As for Mg3US6, its ML-estimated volume per atom is 21.5 Å³.